# ML estimates for possibly hypothetical materials (not simulated directly)

With ML-DFT-r2SCAN, we obtain for non-crystalline 72SiO2-22Ta2O5-6.1TiO2 (mol%) (remark: a learned potential made the glass) a formation energy of -2.93 eV/atom.
With ML-HSE06 + spin-orbit coupling, we obtain for Ge0.5Si0.5/Sn0.0625Si0.9375, strained to Si0.375Ge0.625 (001) (remark: this method failed a lab check) a hole barrier from the first layer into the second of 0.17 eV.
With ML-r²SCAN+rVV10, we obtain for Ge1 Li3 Se2 Te1 in P21/c a mean electron mass of 0.69 m_e.
Calculations on V(110)/TiC(001) (rock salt type) with ML-r²SCAN+rVV10 (remark: this method failed a lab check) yield a work of separation of 4.19 J/m².
With ML-r²SCAN+rVV10, we obtain for In(101) on Zr-ended SrZrO3(010) (orthorhombic perovskite structure) (remark: this method failed a lab check) a work of separation of 0.70 J/m².
With ML-DFT-r2SCAN, we obtain for O6 Se2 Sn1 in P21/c a mean electron mass of 0.94 m_e.
Calculations on Fm-3m Au(111) on Fd-3m ZnGa2O4(100) with ML-r²SCAN+rVV10 with HSE06 band edges (remark: this method failed a lab check) yield an electron barrier of 0.84 eV.
Calculations on non-crystalline Si0.55Al0.19Y0.15Ca0.11O1.047N0.449 with ML-r²SCAN+rVV10 (remark: a learned potential made the glass) yield a density of 3.23 g/cm³.